These calculated values have been blurred a little, so none is exact

wurtzite AlN (P63mc), substitutional lithium on the aluminum sublattice beside a gallium atom occupying an aluminum site
functional: approximate HSE06
thermodynamic 0/-1 level above the valence band: 1.45 eV

zinc-blende CdTe, silver in place of one cadmium atom
functional: approximate HSE06
thermodynamic charge transition level (0/-1) from the valence band: 0.22 eV

rhombohedral LaAlO3, Sr at a site normally held by La adjacent to an empty La lattice site
functional: approximate HSE06
remark: Sr_La–v_La(-2) has rearranged away from the named sites; the host may rearrange around Sr_La–v_La(-2)
-2/-3 thermodynamic level (from VBM): 1.12 eV

diamond, hydrogen interstitial next to an extra, interstitial hydrogen atom
functional: approximate HSE06
remark: at or just beyond a band edge in HSE06
energy of the +2/0 transition above the valence band top: 0.5 eV

α-Al2O3, Si on Al's site next to Zr on Al's site
functional: approximate HSE06
thermodynamic charge transition level (+2/0) from the valence band: 5.55 eV

zinc-blende GaP, vacant P site
functional: approximate HSE06
remark: v_P can rearrange into a lower defect
+1/-1 charge-state transition energy above the VBM: 0.7 eV

wurtzite GaN (P63mc), Be_Ga-Fe_Ga pair
functional: approximate HSE06
transition level above valence band (-1/-2): 3.44 eV

zinc-blende GaAs, As on Ga's site next to Cu on Ga's site
functional: approximate HSE06
remark: at or just beyond a band edge in HSE06
position of the -1/-2 level above the VBM: 0.97 eV

hafnon (HfSiO4), Si_Hf-Y_Hf pair
functional: approximate HSE06
thermodynamic charge transition level (-1/-2) from the valence band: 4.64 eV

2H-MoS2, nearest-neighbor pair of substitutional selenium on the sulfur sublattice and rhenium in place of one molybdenum atom
functional: approximate HSE06
E(+1/0) − E_VBM: 0.39 eV

Hf0.5Zr0.5O2 in hafnia's polar orthorhombic form, with Hf and Zr in alternate (001) planes, Ta_Hf-H_i complex
functional: approximate HSE06
ε(-1/-2) above the valence band maximum: 5.54 eV

o-HfO2 (Pca21), interstitial H beside N substituting for O
functional: approximate HSE06
ε(+4/+2) above the valence band maximum: 1.22 eV

alpha-quartz SiO2 (P3221), B on Si's site next to Mg on Si's site
functional: approximate HSE06
transition level above valence band (0/-1): 3.11 eV

beta-Si3N4 (P63/m), magnesium at a silicon site paired with substitutional titanium on the silicon sublattice
functional: approximate HSE06
remark: some electrons of Mg_Si–Ti_Si(-3) may be the host's own
(-2/-3) level measured from the valence band maximum: 4.52 eV

alpha-quartz GeO2 (P3121), Al on Ge's site next to N on O's site
functional: approximate HSE06
ε(-1/-2) − E_V: 4.04 eV

ZB InP, N on P's site next to a vacancy of In
functional: approximate HSE06
remark: N_P–v_In(+1) can rearrange into a lower defect; the host may rearrange around N_P–v_In(+1); N_P–v_In can rearrange into a lower defect
transition level for +1/-2 relative to the VBM: 0.64 eV

A-La2O3, nearest-neighbor pair of an oxygen interstitial and a silicon atom occupying a lanthanum site
functional: approximate HSE06
transition level above valence band (+1/-1): 1.56 eV

diamond-cubic Ge (Fd-3m), N_Ge substitution
functional: approximate HSE06
transition level above valence band (0/-1): 0.36 eV

diamond cubic Si (Fd-3m), first-neighbour pair formed by the Zn-on-Si substitution and the Li interstitial
functional: approximate HSE06
remark: at or just beyond a band edge in HSE06
transition level above valence band (+1/0): -0.15 eV

rutile SnO2, zinc substituting for tin beside tantalum at a tin site
functional: approximate HSE06
energy of the +1/0 transition above the valence band top: 0.58 eV

bixbyite Y2O3, Zr-on-Y substitution in the first coordination shell of the O monovacancy
functional: approximate HSE06
transition level above valence band (+3/+2): 3.04 eV

wurtzite ZnO, Si_Zn substitution next to a vacancy on the Zn site
functional: approximate HSE06
+2/+1 level relative to the VBM: 0 eV

litharge-type SnO, In on Sn's site next to N on O's site
functional: approximate HSE06
(0/-1) level measured from the valence band maximum: 0.48 eV

bulk 2H-WSe2, substitutional Ta on the W sublattice beside a N_Se substitution
functional: approximate HSE06
-1/-2 level relative to the VBM: 0.99 eV